{"compound": "HfGeO4", "space_group": "P1", "system": "(010) surface", "method": "an ML model of the study of adsorption in HSE06+D4 (starting from r2SCAN's structures)", "energy of adsorption of hydrogen from D4-corrected HSE06 [eV]": 0.08}
{"compound": "TaRhGa (0001) surface", "space_group": "P6₃/mmc", "method": "ML-DFT (r2SCAN)", "surface energy σ [J m-2]": 1.92}
{"compound": "CaAu2In", "space_group": "Fm-3m", "system": "neutral Au vacancy, Au-rich", "method": "ML-DFT (r2SCAN)", "formation energy [eV]": 0.53}
{"compound": "Ca₄Hf₅Si₅S₉O₁₅", "space_group": "C2/c", "method": "ML-DFT (r2SCAN)", "remark": "without LO-TO splitting", "ω_max(Γ) [cm-1]": 1076}
{"compound": "SrTm2O4", "space_group": "Pnma", "system": "interstitial H", "method": "ML-DD-RSH-CAM", "remark": "further charges may be stable; 4f levels left out", "charge-state transition level (0/1−) referenced to the VBM [eV]": 5.17}
{"compound": "Bi₄ZnS₇", "space_group": "P-3m1", "method": "ML-r2SCAN+rVV10", "modulus of rigidity (G) [GPa]": 21.1}
{"compound": "a-Ge₀.₃₈As₀.₁₃Te₀.₄₉", "method": "an ML model of a learned potential", "mass density [g/cm³]": 5.27}
{"compound": "Sr₈Zr₁₆Si₂₅Ge₂", "space_group": "P-1", "method": "ML-DFT (r2SCAN)", "K0 [GPa]": 97}
{"compound": "BeAl₄S₇ (001) surface", "space_group": "C2/m", "method": "ML-r2SCAN+rVV10", "IP [eV]": 6.50}
{"compound": "Na (110) bonded to AlF₃ (01−12) (rhombohedral trifluoride structure)", "method": "ML-r2SCAN+rVV10 with HSE06 band edges", "n-type Schottky barrier [eV]": 1.70}
{"compound": "OZn4Al3", "space_group": "P4/mmm", "method": "ML-DFT (r2SCAN)", "formation energy from the elements [eV/atom]": -0.43}
{"compound": "Sc₃MnAl₂ (111) surface", "space_group": "Fd-3m", "method": "ML-DFT (r2SCAN)", "surface energy σ [J m-2]": 1.48}
{"compound": "amorphous Ta₀.₆Zn₀.₄O₁.₆₃N₀.₁₈/GaN interface", "method": "ML-r2SCAN with hybrid band edges", "remark": "a learned potential made the glass; this method failed a lab check", "conduction band offset Ec(insulator) − Ec(semiconductor) [eV]": 1.29}
{"compound": "K₄YSb₃Se₈", "space_group": "R-3m", "method": "ML-DFT (r2SCAN)", "clamped-ion dielectric permittivity ε(∞)": 8.3}
{"compound": "Li₃Nb₃W₄B₂₀", "space_group": "Imm2", "method": "ML-r2SCAN, quasi-harmonic to first order", "direction-averaged linear expansion coefficient αL(300 K) computed with the r2SCAN functional [ppm/°C]": 5.6}
{"compound": "NiHf2Se6", "space_group": "C2/m", "method": "ML-r2SCAN+rVV10", "K0 [GPa]": 35.4}
{"compound": "LaCu₂", "space_group": "Imma", "method": "ML-DFT (r2SCAN)", "ρ(300 K) [μΩ·cm]": 50}
{"compound": "As", "space_group": "R-3m", "system": "dilute Ni solute", "method": "ML-r2SCAN+rVV10", "enthalpy of solution from the pure element [eV]": 0.55}
{"compound": "manganese", "space_group": "I-43m", "system": "single bismuth impurity atom", "method": "ML-DFT (r2SCAN)", "enthalpy of solution from the pure element [eV]": 0.65}
{"compound": "SrPdIr", "space_group": "Imma", "method": "ML-r2SCAN+rVV10", "modulus of rigidity (G) [GPa]": 53}
{"compound": "sodium bismuth sulfide", "space_group": "P4₁2₁2", "method": "ML-r2SCAN+rVV10", "electron band mass [m_e]": 0.31}
{"compound": "PbHf₀.₂₅Sn₀.₇₅O₃–SrTiO₃ heterointerface (substrate: LaInO₃(001))", "method": "an ML model of a dielectric-dependent hybrid + spin-orbit coupling", "remark": "this method failed a lab check", "valence band offset Ev(first layer) − Ev(second layer) [eV]": 0.12}
{"compound": "Zr₂ScN₂ (100) surface", "space_group": "C2/m", "method": "ML-r2SCAN+rVV10", "surface energy σ [J m-2]": 2.00}
{"compound": "PtTe/1L-MoSSe (S side down) contact", "method": "ML-r2SCAN+rVV10 with HSE06 band edges", "remark": "this method failed a lab check", "n-type Schottky barrier [eV]": 0.55}